The neutral V$_\text{Rh}$ defect in NiRh$_{3}$ in I4/mmm, tetragonal (Rh-rich) was studied in ML-r2SCAN, where its defect formation enthalpy ΔH$_{f}$ equals 1.78 eV. Within ML-r²SCAN+rVV10, a-Si$_{0.36}$Ge$_{0.27}$Zr$_{0.2}$W$_{0.17}$O$_{2.17}$ (remark: a learned potential made the glass) is found to have a Young's modulus of 52.6 GPa. VCo2Si2 in I4/mmm was studied in ML-r2SCAN (remark: without LO-TO splitting), where its top zone-centre optical mode equals 499 1/cm. Ba4SrGe2Se5S4 in R-3m was studied in ML-r²SCAN and r²SCAN+rVV10, where its electronic dielectric constant equals 5.21. Within ML-r²SCAN+rVV10, a-Ge$_{0.33}$Te$_{0.3}$As$_{0.23}$Al$_{0.14}$ (remark: a learned potential made the glass) is found to have an energy of formation ΔE$_{f}$ of -0.08 eV per atom. Within ML-r2SCAN, the La$_{6}$IrTe$_{2}$(0001) surface in P$\bar{6}$2m, hexagonal is found to have a WF of 2.84 eV. Na$_{2}$Zn$_{11}$S$_{12}$ in P$\bar{3}$m1, trigonal was studied in ML-HSE06, where its predicted energy band gap equals 2.90 eV. Within ML-r²SCAN with HSE06 band edges, Ni vacancy in NiIn2O4 in Pnma (in the growth that favours it most) (remark: further charges may be stable) is found to have a defect formation enthalpy with the Fermi energy at midgap of 2.35 eV. LaGaO$_{3}$/AgSbO$_{3}$, (001) orientation, at the in-plane lattice constant of SrTiO$_{3}$ was studied in an ML model of a dielectric-dependent hybrid + SOC (remark: this method failed a lab check), where its conduction band offset ΔE$_{c}$ (positive if lower in LaGaO$_{3}$) equals -3.97 eV. AlGaP (Al fraction 0.375)/AlGaP (Al fraction 0.8125), (110) orientation, at the in-plane lattice constant of Al$_{0.5}$Ga$_{0.5}$P was studied in ML-HSE06 + SOC (remark: this method failed a lab check), where its valence band offset ΔE$_{v}$ (positive if lower in Al$_{0.8125}$Ga$_{0.1875}$P) equals 0.26 eV. Within ML-r2SCAN, LaCuTa2O7Cl in P4/mmm is found to have a ΔE$_{f}$ of -2.79 eV per atom. Within ML-HSE06, O on F's site in BaSnF6 in R-3 (remark: further charges may be stable) is found to have a transition level ε(0/−) measured from the VBM of 4.55 eV.